Estimated by a model fitted to DFT

With ML-predicted r2SCAN+rVV10, we obtain for Cr2AlC (10-10) (P63/mmc) grown on ScAl3 (110) (Pm-3m) a work of separation of 2.36 J/m².
Calculations on BP (110) (F-43m) grown on ThNiSn (110) (F-43m) with ML-predicted r2SCAN+rVV10 yield a work of separation of 2.34 J/m².
With ML-predicted r2SCAN+rVV10, we obtain for Nb3B4 (001) (Immm) grown on ThN (111) (Fm-3m) a work of separation of 3.48 J/m².
With ML-predicted r2SCAN+rVV10, we obtain for TiIr3 (100) (Pm-3m) grown on LaTaO4 (100) (P21/c) (remark: this method failed a lab check: work of separation) a work of separation of 1.64 J/m².